These calculated values have been blurred a little, so none is exact

approximate HSE06 gives one Li atom in an interstitial position next to the Al-on-Hf substitution in monoclinic HfO2 (space group P21/c) a E(+1/0) − E_VBM of 0.48 eV. approximate HSE06 gives S on Si's site next to Te on Si's site in silicon a +1/0 level, VBM-referenced of 1.15 eV. approximate HSE06 predicts that substitutional Ge on the C sublattice paired with P substituting for C in C (space group Fd-3m) has a transition level below conduction band (+1/0) of 0.67 eV. approximate HSE06 predicts that the C_O-C_O complex in β-Ga2O3 has an energy lowering upon pairing, C_O(0) + C_O(+1) → C_O–C_O(+1) of 3.27 eV. approximate HSE06 gives the S monovacancy as a nearest neighbour of the Ti-on-Mo substitution in 2H-MoS2 (space group P63/mmc) a transition level below conduction band (-1/-2) of 0.92 eV. approximate HSE06 predicts that a nearest-neighbor pair of interstitial Na and C on the O site in α-quartz SiO2 (remark: C_O–Na_i(+3) may not be converged; C_O–Na_i(+2) may not be converged; the host may rearrange around C_O–Na_i(+3)) has a depth of the +3/+2 level below the CBM of 6.19 eV. approximate r2SCAN predicts that the +1 state of Na interstitial in CdTe (zinc-blende) has a diffusion barrier (in all three dimensions) of 0.53 eV. approximate HSE06 gives a complex of a S atom occupying a N site and substitutional Zr on the Al sublattice in wurtzite AlN a binding energy (positive if they attract) (S_N(+1) + Zr_Al(+1) → S_N–Zr_Al(+2)) of -0.6 eV. approximate HSE06 gives Ca on Al's site next to Ti on Al's site in α-Al2O3 a binding energy associated with Ca_Al(+1) + Ti_Al(+1) → Ca_Al–Ti_Al(+2) of -0.45 eV. approximate HSE06 predicts that the F_O-N_O complex in zircon, ZrSiO4 (remark: the host may rearrange around F_O–N_O(-2)) has a location of ε(0/-2) above the valence band edge of 5.43 eV. approximate HSE06 gives the B_Ga-O_As pair in zinc-blende GaAs a pair binding energy at total charge +1 of -0.06 eV. approximate HSE06 gives a Si_N substitution next to Ti replacing a Si atom in beta-Si3N4 (remark: some electrons of Si_N–Ti_Si(-3) may be the host's own) a transition level for -2/-3 relative to the VBM of 5.6 eV.